Machine-learning estimates, not calculations

Q: What does ML-predicted r²SCAN give for diffusion of the Te_{O}-v_{O} complex in yttrium(III) oxide in Ia3̄, #206 (bixbyite, q = -2)?
A: The migration barrier is 2.94 eV.

Q: What does ML-predicted r²SCAN give for diffusion of the N_{Te}-v_{Te} complex in cadmium(II) telluride in F4̄3m, #216 (zinc-blende, q = +1)?
A: The migration barrier is 1.51 eV.